{"compound": "fcc aluminum", "system": "cobalt dissolved at low concentration", "method": "ML-r2SCAN", "enthalpy of solution from the pure element [eV]": -0.7}
{"compound": "CaNi2Zn5(130)", "space_group": "Immm", "method": "an ML model of the study of adsorption in HSE06+D4 (starting from r2SCAN's structures)", "adsorption energy E_ads of CO calculated using HSE06 with the D4 dispersion correction [eV]": -1.8}
{"compound": "LaCu", "space_group": "Pm-3m", "system": "copper interstitial migration, path: the easiest", "method": "ML-r2SCAN on a learned potential's paths", "migration barrier [eV]": 0.2}
{"compound": "RaSn(BO3)2", "space_group": "R-3", "method": "ML-r2SCANh", "remark": "without LO-TO splitting", "maximum zone-center phonon frequency (no LO-TO splitting) [cm⁻¹]": 1265}
{"compound": "TlHgClF2", "space_group": "C2/m", "method": "ML-r2SCAN+rVV10", "enthalpy of formation [eV atom⁻¹]": -1.5}
{"compound": "IrO2/ZnO(0001) Schottky contact", "method": "ML-r2SCAN", "interface energy per unit area [J/m^2]": 1.2}
{"compound": "amorphous Zr0.8Ra0.2O1.8 on GaN", "method": "ML-r2SCAN with hybrid band edges", "remark": "a learned potential made the glass; this method failed a lab check", "conduction band offset of Zr0.8Ra0.2O1.8 with respect to GaN [eV]": 1.6}
{"compound": "bilayer SnSe", "method": "ML-r2SCAN+rVV10", "remark": "this method failed a lab check", "ideal work of separation [J/m^2]": 0.49}